All results below come from a machine-learned surrogate that estimates what the named method would give; none is a calculation or measurement. Some random noise has been added.

The short answer is that the ML-r2SCAN segregation energy (energy change on moving the dopant from inside the semiconductor to its most stable interface site) for Li at an interstitial site at the junction of CuS2 and Si(001) (remark: an idealized interface) is -1.15 eV.
The ML-r2SCAN data give the interfacial segregation energy for a single N atom replacing Ge at the interface of TiGe2 on Ge(111) (remark: an idealized interface) as about -3.5 eV.
When a single Cu interstitial located at the Si(110)/Nb boundary (remark: an idealized interface) is treated with ML-r2SCAN, the segregation energy is -1.6 eV.
We consider an interstitial Hf atom at the buried interface of TaGe2-covered Ge(110) (remark: an idealized interface), for which the ML-r2SCAN segregation energy per dopant atom is about -3.13 eV.
Applied to the C-on-Si substitution at the junction of Pt2Sn3 and Si(001) (remark: an idealized interface), ML-r2SCAN gives the bulk-to-interface segregation energy as -0.5 eV.
For the solute segregation energy (energy with the dopant at its preferred interface site less that with it in the semiconductor) for an extra Cl atom between lattice sites located at the Si(001)/Y2Au boundary (remark: an idealized interface), the ML-r2SCAN value is about -5.8 eV.
For reference, the ML-r2SCAN minimum segregation energy (interface minus semiconductor interior, at the most favourable site) for the Al interstitial in the interfacial region of NiSb/Si(001) (remark: an idealized interface) is -3.0 eV.
Modelling the Na interstitial at the plane of contact between Rh2Si (Co2Si type) and SiGe(001) (remark: an idealized interface) with ML-r2SCAN, one finds that the minimum segregation energy (interface minus semiconductor interior, at the most favourable site) is -2.3 eV.
